Estimated by a model fitted to DFT

Calculations on rhombohedral LiPb(10-11) with a CsCl-type YbPd(110) overlayer with ML-estimated r2SCAN+rVV10 yield a work per unit area to separate the interface into two free surfaces of 1.48 J m⁻². Calculations on cubic AgCl(100) with a cubic CeO2(111) overlayer with ML-estimated r2SCAN+rVV10 yield a work per unit area to separate the interface into two free surfaces of 0.58 J m⁻².